Values estimated by a neural network for real and hypothetical materials (not first-principles results).

| Crystal | Theory | Electron injection barrier [eV] |
|---|---|---|
| Ag(111)/La2SiO5(−101) interface | ML-r2SCAN+rVV10 with HSE06 band edges | 2.97 |